ML estimates for possibly hypothetical materials (not first-principles results):

Calculations on AuIrF6 in R-3 with ML-r2SCAN yield an energy separation to the next valence band of the same spin of 0.042 eV.
Calculations on a film of Na(110) on ZrSiO₄(100) with ML-r2SCAN+rVV10 (remark: this method failed a lab check) yield a work of adhesion (capped at twice the metal surface energy) of 0.53 J/m^2.
With ML-r2SCAN, we obtain for CdAlSbSe in No. 160 a predicted lowest direct bandgap of 0.94 eV.
Calculations on Y₇Ga₂Pd₆Au₈ intermetallic in No. 59 with ML-r2SCAN yield an imaginary dielectric function ε_2 (interband only) at 1.25 eV of 24.8.
With ML-r2SCAN shifted to the HSE06 gap, we obtain for Rb₂C₃O₃N₃H in No. 63 an α at 589 nm (direct transitions only) of 0.0 per μm.
Calculations on the Rh(110) (Fm3̄m)/YInO₃(112̄0) (P6₃cm) interface with ML-r2SCAN+rVV10 yield an interface dipole (ID) of 0.72 eV.
Calculations on In₁₂Te₃Pt₃Se₂S₄ in No. 146 with ML-r2SCAN+rVV10 yield a real dielectric function ε_1(633 nm) of 9.8.
With ML-r2SCAN with spin–orbit coupling, we obtain for Mg3TaAs3O in Pnma a valence-band spin-splitting energy of 0.00 meV.
Calculations on La₅Au₂Sn intermetallic in No. 140 with ML-r2SCAN yield an imaginary dielectric function ε_2 (interband only) at 0.5 eV of 77.
With ML-r2SCAN, we obtain for Er₂MnCo intermetallic in No. 225 a reflectance at 450 nm of 45.9 %.
With ML-r2SCAN, we obtain for MgSi₁₂Hg₃ in No. 123 a Fermi-level density of states of 0.216 per eV per atom.
Calculations on P63/mmc NbSe2(0001) on I-42d CuInSe2(110) with ML-r2SCAN+rVV10 yield an interface dipole (ID) of 0.73 eV.
Calculations on B₇SbTe₁₆O₄₄ in No. 1 with ML-r2SCANh yield a density of 5.11 g/cm^3.
Calculations on the (011) face of vanadium tin gold oxide (V₇SnAu₈O₂₄) in No. 6 with ML-r2SCAN yield a predicted electronic band gap of the surface of 0.41 eV.
With ML-r2SCAN, we obtain for platinum copper gold boride (Pt₃Cu₂Au₃B) in No. 65 an unscreened plasma energy of the conduction electrons of 5.31 eV.
Calculations on the (102) face of barium zirconium titanium oxide (Ba₈Zr₇TiO₂₄) in No. 99 (from the bulk band edges) with ML-r2SCAN yield an electron affinity of 2.28 eV.